Neural-network predictions for real and hypothetical materials

Q: What does ML-DFT (r2SCAN) give for Ga2PbS4 (Pnma)?
A: The C66 is 19.5 GPa.

Task: estimate the ML-DFT (r2SCAN) result for MgRuSe4 (P21/c) (at 300 K).
Answer: LTC along the c-axis 7.3 W/mK

Q: What does ML-DFT (r2SCAN) give for MnRh₆Ru₆Ti₃ (P4/mmm, tetragonal)?
A: The optical absorption per unit volume of a small spherical particle in water between 400 and 700 nm is 7.62 μm²/μm³.

Task: estimate the ML-r2SCAN+U result for O₃Sn₂Te (C2/c, monoclinic).
Answer: Debye characteristic temperature from the first moment of the phonon spectrum 523 K

Q: What does ML-r2SCAN+U and HSE06 give for CaMg2Si3Sn3O12 (P-1)?
A: The infrared intensity IIR of the strongest IR-active phonon is 1865 km/mol.

Q: What does ML-DFT (r2SCAN) give for LaPt₃SbSn₅ (C2/m, monoclinic)?
A: The CIELAB lightness is 80.1.

Task: estimate the ML-DFT (r2SCAN) result for Ba2Sr6LaAl18 (Pmmm).
Answer: cohesive energy Ec 3.40 eV per atom

Q: What does ML-DFT (r2SCAN) give for Ca₂GaO₆Ta (Pna2₁, orthorhombic)?
A: The m* (hole polaron) is 11.8 m_e.

Q: What does ML-r2SCAN+rVV10 give for CaSe₁₆Ti₈ (P3̄m1, trigonal)?
A: The solar absorptance of an opaque sample is 62.4 %.

Q: What does ML-DFT (r2SCAN) give for AlScSiSn (Cmc2₁, orthorhombic)?
A: The reflectance (λ = 450 nm) is 60.7 %.

Task: estimate the ML-r2SCAN + SOC result for H₄Na₆O (Cmcm, orthorhombic).
Answer: conduction band spin-splitting energy 0.0 meV

Q: What does ML-r2SCAN + SOC give for CuNa₃Se₁₄Si₃Zn₆ (Cmc2₁, orthorhombic)?
A: The spin-orbit-induced spin splitting in the valence band is 1.52 meV.